Output of a DFT surrogate for known or invented materials.

ML-r²SCAN run on CrNa2GeAt3N3 [P2_1/m] finished: optical dielectric constant calculated with r2SCAN = 6.27
ML-r²SCAN run on Nb3InO9 [C2/m] finished: high-frequency dielectric constant = 4.74
ML-r²SCAN run on Bi2Pd4Hf3Sb2 [I-42m] finished: high-frequency dielectric constant = 18.8
ML-HSE run on Si12H12Cl2CdN2O2 [P-1] finished: high-frequency dielectric constant = 3.75
ML-r²SCAN run on ScMg2SrBaLiN4 [P2_1/m] finished: optical dielectric constant calculated with r2SCAN = 5.86
ML-r2SCAN+U and HSE06 run on HfPdNi2O6 [R3] finished: high-frequency dielectric constant = 6.42
ML-r²SCAN run on Cr10BaS12O4 [P2_12_12_1] finished: optical dielectric constant calculated with r2SCAN = 9.0
ML-HSE run on Pu3NiRb2O12 [R-3m] finished: high-frequency dielectric constant = 4.45